Compound  Symmetry  Functional  Universal anisotropy index A^U
KInBaTe2Se  Cmcm  ML-r2SCAN+rVV10  0.73
Zn3Al2TiLa  P1  ML-r2SCAN meta-GGA  0.62
TaCu5Co  Cm  ML-r2SCAN meta-GGA  0.69
LaBO3 (lanthanum borate)  Pcca  ML-r2SCAN meta-GGA  0.84
Mo3SO12  Pm-3m  ML-r2SCAN meta-GGA  1.53
V3S8  R-3  ML-r2SCAN meta-GGA  0.97
FeAl14MnSr2  Pm-3m  ML-r2SCAN meta-GGA  0.080
Tl6S5  C2/m  ML-r2SCAN+rVV10  0.87
SrCu2AlF8  P-1  ML-r2SCAN meta-GGA  3.1
VHoB4  Pbam  ML-r2SCAN meta-GGA  0.129
RhCoAl2Ta2O12  C2/m  ML-r2SCAN meta-GGA  0.49
Pt2Y  Imma  ML-r2SCAN meta-GGA  0.50
NbPd2Te  P4/mmm  ML-r2SCAN meta-GGA  2.14
ZnInLa2  Amm2  ML-r2SCAN meta-GGA  1.61
AlCo5La2B2  P4/mbm  ML-r2SCAN meta-GGA  0.39
GaZrS  P4/nmm  ML-r2SCAN meta-GGA  0.55
Sn3Cd  R3  ML-r2SCAN meta-GGA  0.88
Bi2InS6  Pmc21  ML-r2SCAN+rVV10  1.31
Zn5CuPd2Pt8  P2/m  ML-r2SCAN meta-GGA  0.78
SrNiSiP  Ibam  ML-r2SCAN meta-GGA  0.56
Ca3Ag5Pt4Au  P-42m  ML-r2SCAN meta-GGA  0.70
Ir3Ni4FeLa3  C2/m  ML-r2SCAN meta-GGA  0.61
C11H18O4  P-1  ML-r2SCAN meta-GGA  2.68
Mg8TeSe3S4  P6_3/mmc  ML-r2SCAN meta-GGA  0.042
NiMgHfCa  P4mm  ML-r2SCAN meta-GGA  0.72
TaKCsF7  C2/c  ML-r2SCAN meta-GGA  1.12
Zn3MgBa  P4_2/mmc  ML-r2SCAN meta-GGA  2.36
MgSnPt2  P4/mmm  ML-r2SCAN meta-GGA  1.14
Fe10Hf3Ge3C  Pmma  ML-r2SCAN meta-GGA  0.38
La2TiB2  Pa-3  ML-r2SCAN meta-GGA  0.36
Nb15Y4Ca2Sr9O49  P4/mbm  ML-r2SCAN meta-GGA  0.46
PtPdLa4Ba2S10  P-1  ML-r2SCAN meta-GGA  0.70